Rough figures, taken from calculations and perturbed at random.

In this work, the association energy (neutral defects, positive if bound) for a complex of substitutional Au and O at an interstitial site (Au_Si–O_i) in Si-I at the approximate HSE06 level is about 0.57 eV.
For the RbErO2(0001)/Ca3GeO(110) interface (remark: 4f levels left out), approximate r²SCAN+rVV10 with HSE06 band edges gives the ΔEc (film relative to the substrate) as 3.74 eV.
Within approximate r²SCAN, the minimum computed energy of the pair at 4.54 Å relative to the pair at its shortest separation (total charge -1) for Lu on Hf's site next to Zr on Hf's site in monoclinic HfO2 (P21/c) comes to about 0.25 eV.
Approximate r²SCAN predicts the minimum computed energy of the pair at 3.89 Å relative to the pair at its shortest separation (total charge +2) for a complex of a F atom occupying an O lattice site and an O-on-N antisite defect (F_O–O_N) in Si2N2O (Cmc2_1, #36) to be about -0.33 eV.
Approximate r²SCAN+rVV10 puts the work of adhesion W_adh for rigid separation for the TaSe2–monolayer GaTe interface at 0.42 J m-2.
The predicted metastable transition level ε(+1/0) measured down from the CBM for a complex of a N atom occupying an O lattice site and an O vacancy defect (N_O–Vac_O) in monoclinic Ga2O3, using approximate HSE06, is about 0.6 eV.
With exchange and correlation described by approximate r²SCAN, the upper-bound estimate of the (1 0 0) in-plane migration energy barrier for Zr diffusing interstitially in orthorhombic Si2N2O (Cmc2_1, #36, 2+ charge state, unpaired electrons: 2) is 4.49 eV.
With approximate r²SCAN with HSE06 band edges, the electron barrier height for ScPt3 on GaN(0001) (remark: this method failed its lab check) is 1.40 eV.
The approximate HSE06 association energy (EF at the VBM, positive if bound) for a complex of a Ga vacancy defect and H at an interstitial site (Vac_Ga–H_i) in zinc-blende GaP (remark: v_Ga can rearrange into a lower defect) is 1.44 eV.
At the approximate r²SCAN (VASP, relaxed) level, the ΦBn shift for Se_Si on the film side of the a-Ti0.62(Si,Ge)0.38/Si0.5Ge0.5 interface (sample 3, site 1, coordination: 4 Ti + 3 Ge) is 0.0 eV.
As for a Σ27(115) Rh GB with P_i in cavity 1, the average segregation energy per defect with approximate LDA (VASP, on a learned potential's structure, mesh ang: 32) comes out at -1.7 eV.
With exchange and correlation described by approximate HSE06, the ΔEv (GaP relative to Si) for the GaP/Si(001) heterointerface is -1.00 eV.
Turning to a complex of a Ge atom occupying an In lattice site and a Mo atom occupying an In lattice site (Ge_In–Mo_In) in bixbyite In2O3 (Ia-3, #206), the approximate HSE06 association energy (EF at midgap, positive if bound) amounts to about -0.41 eV.
For the Se dopant occupying Si site 1 in plane 2 of an amorphous Co0.50Si0.50 contact to Si (1 Co and 4 Si nearest neighbors, sample 1), the impurity segregation energy from the bulk expected from approximate r²SCAN (VASP, relaxed) is -1.59 eV.
With approximate r²SCAN, the energy of the Ga-site substitutional defect in the fourth atomic layer on the In0.5Ga0.5As side, relative to the primary interface site for Sn in place of Al, Ga or In at the interface of In0.5Al0.5As on In0.5Ga0.5As(001) (1.44×10¹⁴ per cm²) is -0.01 eV.
In the case of a complex of a P atom occupying a S lattice site and a S vacancy defect (P_S–Vac_S) in 2H-MoS2 (P6_3/mmc, #194), the association energy (neutral defects, positive if bound) from approximate HSE06 is 0.32 eV.
